cubic Sr3AlIn2Ni12 (space group #216) by ML-r2SCAN meta-GGA → Debye temperature of the mean phonon frequency 305 K
trigonal LaCu3Se3 (space group #162) by ML-r2SCAN meta-GGA → Debye temperature 233 K
orthorhombic neodymium iridate (space group #36) by ML-r2SCAN meta-GGA → states at Fermi level 0.285 per eV per atom
Ca2Mg4Ta3O15 (space group P1) by ML-r²SCAN+rVV10 → density 5.78 g/cm³
Ca2AsN3 (space group Cmc21) by ML-r2SCAN meta-GGA → estimated least direct gap with spin-orbit coupling 3.12 eV
trigonal CeLuInAsO8 (space group #143) by ML-r²SCAN+U → vibrational free energy (600 K) -50 meV/atom
tetragonal Ru5AlGe4 (space group #123) by ML-r2SCAN meta-GGA → lowest plasma frequency 5.00 eV
tetragonal Ni5CuSb2 (space group #139) by ML-r2SCAN meta-GGA → colour CIELAB (L*) 79.1
triclinic Np2Ga5As8Pb3O34 (space group #2) by ML-r2SCAN meta-GGA → hole density of states mass 13.9 m_e
monoclinic CoPdSi2 (space group #11) by ML-r2SCAN meta-GGA → resistivity times mean free path along worst axis 35.8 ×10⁻¹⁶ Ω m²
hexagonal Y4InSnN2 (space group #187) by ML-r2SCAN meta-GGA → daylight through a 10 nm film 37.3 %
tetragonal NbScNiMn (space group #99) by ML-r2SCAN meta-GGA → interband ε2 (1.25 eV) 31.4
orthorhombic Ta4NbMn3 (space group #47) by ML-r2SCAN meta-GGA → lowest plasmon 22.2 eV
tetragonal YNiB4 (space group #139) by ML-r2SCAN meta-GGA → daylight through a 10 nm film 31.0 %
monoclinic Ca4CoPt (space group #15) by ML-r2SCAN meta-GGA → interband ε2 (0.75 eV) 39.3
SbTeSe glass (atomic ratio Sb:Te:Se = 46:26:28) by ML-r²SCAN+rVV10 (remark: a learned potential made the glass) → mean bond length 2.790 Å
tetragonal NpFeIn5 (space group #123) by ML-r2SCAN meta-GGA → lowest plasma frequency 2.52 eV
tetragonal KNaNdNbO5 (space group #129) by ML-r2SCAN meta-GGA → strongest infrared line 391 cm-1
monoclinic Zn2Ge2AsP3 (space group #5), V_{Zn} center, under the most favorable growth conditions for the defect by ML-r²SCAN with HSE06 band edges (remark: further charges may be stable) → formation energy with Fermi level at valence band top (charge +2) 2.24 eV
triclinic BaMgTe2 (space group #2) by ML-r²SCAN+rVV10 → estimated least direct gap 2.17 eV
orthorhombic CsMnUS3 (space group #63) by ML-r²SCAN+rVV10 → highest plasma frequency 2.16 eV
monoclinic Ba8PtN2 (space group #12) by ML-r²SCAN+rVV10 → cohesive energy 3.52 eV/atom
monoclinic Fe3O2I4 (space group #12) by ML-r²SCAN+U → density 5.02 g/cm³
tetragonal TaPd2Rh (space group #131) by ML-r2SCAN meta-GGA → states at the Fermi level 0.187 per eV per atom
tetragonal AgGa2PSe2 (space group #119) by ML-r²SCAN+rVV10 and r²SCAN → largest longitudinal d 1.8 pC/N
tetragonal Y4Ni7AsP7Pt (space group #139) by ML-r2SCAN meta-GGA → mean field temperature 141 K
Ca5Ba4Zn (space group P4/mmm) by ML-r2SCAN meta-GGA → plasmonic quality −ε1/ε2 at 633 nm 1.11
monoclinic LaY15Mo16O48 (space group #8) by ML-r²SCAN+U → distance to the next conduction band of its spin 0.04 eV
monoclinic B6SnBi2 (space group #12) by ML-r²SCAN+rVV10 → interband ε2 (2 eV) 15.9
hexagonal K3Fe2Br9 (space group #194) by ML-r²SCAN+U+rVV10 shifted to the HSE06 gap → birefringence at long wavelengths 0.0190
orthorhombic TlLa2AgS4 (space group #63) by ML-r²SCAN+SOC → conduction spin splitting 0.0 meV
Mg15Cu6NiRh2 (space group Cmmm) by ML-r2SCAN meta-GGA → absorption of a small sphere in water (400 to 700 nm) 17.9 μm²/μm³